Learned estimates of DFT results for known or invented materials

[ML-r2SCAN+rVV10 with HSE06 band edges] CdTe(110) [F-43m]/MgS(100) [Fm-3m] heterostructure: valence band discontinuity ΔEv (positive if higher in CdTe) = 0.55 eV
[ML-r2SCAN+U] TePoO3(1 0 3) slab (I4122, #98): ionization potential (IP) = 5.33 eV
[ML-HSE06] K2Ni2US4 (C2/m, #12): estimated bandgap = 1.13 eV
[ML-r2SCAN with HSE06 band edges] ZnSe (P63mc), F on Se's site (remark: further charges may be stable): charge-state transition level (0/+1) referenced to the VBM = 2.05 eV
[ML-HSE06] Sr2(CN2)BrCl (Cm, #8): E_form = -1.59 eV per atom
[ML-HSE06+SOC] AlAs/Al0.3125Ga0.6875As0.75Sb0.25 on GaAs(001) (remark: this method failed a lab check): conduction band discontinuity ΔEc (positive if higher in Al0.3125Ga0.6875As0.75Sb0.25) = 0.23 eV
[ML-r2SCAN+rVV10] PdTe(10-10) [P63/mmc] on a Ru(0001) [P63/mmc] substrate (remark: this method failed a lab check): interface separation energy = 2.55 J/m²
[ML-HSE06] Ba2IrNbSe6 (P63mc, #186): estimated bandgap = 0.67 eV
[ML-r2SCAN+U+rVV10 and HSE06] Cs3CoBr5 (P2/m, #10): static relative permittivity = 5.76
[an ML model of a dielectric-dependent hybrid+SOC] PbHf0.75Sn0.25O3/SrHfO3 on Ba0.5Pb0.5Hf0.25Sn0.75O3(001) (remark: this method failed a lab check): conduction band discontinuity ΔEc (positive if higher in SrHfO3) = 1.79 eV
[ML-r²SCAN] Na3OI (Pm-3m), (221) surface: surface energy per unit area = 0.50 J/m²
[ML-r2SCAN+rVV10 with HSE06 band edges] interface between W(110) and Ta2O5(111): electron injection barrier = 0.89 eV
[ML-r2SCAN+U] YRuTeO6 (P-31c, #163) (remark: without LO-TO splitting): highest optical phonon frequency at Γ = 707 cm⁻¹
[ML-r2SCAN+rVV10] amorphous Nb0.05As0.21Sb0.22Se0.52 (remark: a learned potential made the glass): elastic modulus (E) = 19.6 GPa
[an ML model of a calculation of effective masses (r2SCAN on HSE06's structure, without spin-orbit coupling)] WLa14O24 (P1, #1): average hole effective mass = 9.4 m0
[ML-r²SCAN] Ba2Ag2Sn4F (Cm), (20-1) surface: surface energy per unit area = 0.51 J/m²
[ML-r2SCAN+rVV10] SrBi2O4 in bilayer form (remark: this method failed a lab check): separation work = 0.353 J/m²
[ML-r2SCAN with HSE06 band edges] CsRbCu2ZrSe4 (P2, #3), V(Se), in the growth that favours it most (remark: further charges may be stable): formation energy with the Fermi level at midgap = 2.76 eV
[ML-r2SCAN+rVV10] Li3Ba4ZrSi4 (P-42m, #111): estimated bandgap = 0.00 eV
[ML-r2SCAN+rVV10 and HSE06] Cs5Y3Sc2Se6S4 (R-3m, #166): ε_inf = 5.02
[ML-r²SCAN] In31HfO32 (I4mm, #107): rigidity modulus = 25.3 GPa
[ML-r2SCAN+rVV10] amorphous La0.5W0.44Si0.06O2.19 (remark: a learned potential made the glass): elastic modulus (E) = 54 GPa
[ML-r2SCAN+rVV10] elemental bismuth (R-3m, #166), dilute Sn impurity: heat of solution with respect to the pure elemental solute = 0.24 eV
[ML-r²SCAN] Y2BeTa2O9(1 0 -1) slab (Cc, #9): surface energy per unit area = 1.27 J/m²